Q: What does ML-DFT-r2SCAN give for ScMg3Rh4 (P4/mmm)?
A: The density of electronic states at εF is 0.450 per eV per atom.

Task: estimate the ML-DFT-r2SCAN result for Ag4Mg7 (C2/m).
Answer: density of electronic states at εF 0.263 per eV per atom